Surrogate-model predictions

Ru(10-11) on a CoPt(001) substrate was studied in ML-r²SCAN+rVV10, where its W_sep equals 4.92 J/m2.

P6/mmm VB2(10-12) on F-43m TiCoSb(110) was studied in ML-r²SCAN+rVV10 (remark: this method failed a lab check: work of separation), where its W_sep equals 3.14 J/m2.

Ag(111) on a CrB(021) substrate was studied in ML-r²SCAN+rVV10, where its W_sep equals 2.77 J/m2.

Within ML-r²SCAN+rVV10, Ti2C(111) on a β-MoTe2(001) substrate is found to have a W_sep of 2.45 J/m2.

TaO2(110) on a Ca3SiO(110) substrate was studied in ML-r²SCAN+rVV10 (remark: this method failed a lab check: work of separation), where its W_sep equals 1.94 J/m2.

Within ML-r²SCAN+rVV10, LiI(100) on a Si(110) substrate is found to have a W_sep of 0.34 J/m2.

Within ML-r²SCAN+rVV10, TlI(001) on a KTaO3(110) substrate is found to have a W_sep of 0.56 J/m2.

Within ML-r²SCAN+rVV10, Pd(100) on an YScO3(001) substrate (remark: this method failed a lab check: work of separation) is found to have a W_sep of 1.8 J/m2.